Q: What does ML-r²SCAN+rVV10 shifted to the HSE06 gap give for CsAg3Se2 (P-3m1)?
A: The refractive index at 589 nm is 2.5.

Task: estimate the ML-r²SCAN+rVV10 shifted to the HSE06 gap result for Cs6SeTe2 (Fm-3m, No. 225).
Answer: refractive index at 589 nm 2.1

Task: estimate the ML-r²SCAN+U+rVV10 shifted to the HSE06 gap result for BaCoF4 (I4_1/a, No. 88).
Answer: refractive index at 589 nm 1.5

Q: What does ML-r²SCAN shifted to the HSE06 gap give for double perovskite BiLaO6Sr2?
A: The refractive index at 589 nm is 2.1.

Q: What does ML-r²SCAN shifted to the HSE06 gap with spin–orbit coupling give for AuI2Tl (R-3m, No. 166)?
A: The refractive index at 589 nm is 2.6.

Q: What does ML-r²SCAN+U+rVV10 shifted to the HSE06 gap give for Cl5CoCsNa2 (I4/mcm, No. 140)?
A: The refractive index at 589 nm is 1.7.

Q: What does an ML model of an independent-particle absorption spectrum (r²SCAN+rVV10, shifted to HSE06's gap) give for BeIn2Te4 (I-4, No. 82)?
A: The refractive index at 589 nm is 3.5.

Q: What does ML-r²SCAN shifted to the HSE06 gap give for Y2(SeO4)3 (R-3c)?
A: The refractive index at 589 nm is 1.6.

Task: estimate the ML-r²SCAN shifted to the HSE06 gap result for Ag2BaF8Hf (P2/m, No. 10).
Answer: refractive index at 589 nm 1.6

Q: What does ML-r²SCAN+rVV10 shifted to the HSE06 gap give for (NH4)2Se5 (P21/c)?
A: The refractive index at 589 nm is 3.0.

Q: What does ML-r²SCAN+rVV10 shifted to the HSE06 gap give for BiTl2Se4I (Pnma)?
A: The refractive index at 589 nm is 4.2.

Task: estimate the ML-r²SCAN shifted to the HSE06 gap result for Al2As2KO7Tl (Imm2, No. 44).
Answer: refractive index at 589 nm 1.8

Task: estimate the ML-r²SCAN+rVV10 shifted to the HSE06 gap result for AlP2RbS5Se2 (Cmcm, No. 63).
Answer: refractive index at 589 nm 2.3

Q: What does ML-r²SCAN shifted to the HSE06 gap give for Bi2F6Mn (P6_3mc, No. 186)?
A: The refractive index at 589 nm is 1.9.

Task: estimate the ML-r²SCAN+U shifted to the HSE06 gap result for CuMg2MoO6 (Fm-3m, No. 225).
Answer: refractive index at 589 nm 2.4

Task: estimate the ML-r²SCAN shifted to the HSE06 gap result for Br3O6Pr3W (P6_3/m, No. 176).
Answer: refractive index at 589 nm 2.2

Task: estimate the ML-r²SCAN+rVV10 shifted to the HSE06 gap result for Br3In2K2V (Pnna, No. 52).
Answer: refractive index at 589 nm 2.7

Q: What does ML-r²SCAN shifted to the HSE06 gap give for CaO12S3Zr (R3c, No. 161)?
A: The refractive index at 589 nm is 1.6.

Task: estimate the ML-r²SCAN+rVV10 shifted to the HSE06 gap result for C18H17NO4 (P21).
Answer: refractive index at 589 nm 1.8

Task: estimate the ML-r²SCAN shifted to the HSE06 gap result for GaNbO4 (I41md).
Answer: refractive index at 589 nm 2.3

Task: estimate the ML-r²SCAN shifted to the HSE06 gap result for Fr2H5Na3 (C2/m, No. 12).
Answer: refractive index at 589 nm 1.8

Q: What does ML-r²SCAN shifted to the HSE06 gap give for Cs2O12SrV4 (P4/nbm, No. 125)?
A: The refractive index at 589 nm is 1.9.

Q: What does ML-r²SCAN+rVV10 shifted to the HSE06 gap give for K5LiSeSO5 (P-1)?
A: The refractive index at 589 nm is 1.7.

Task: estimate the ML-r²SCAN+rVV10 shifted to the HSE06 gap result for BiBrSb2Se4 (C2/m, No. 12).
Answer: refractive index at 589 nm 4.9